The (01-18) surface plane of Ba4RuO6 (R-3c) (from the bulk band edges) was studied in ML-r²SCAN, where its IP equals 1.84 eV.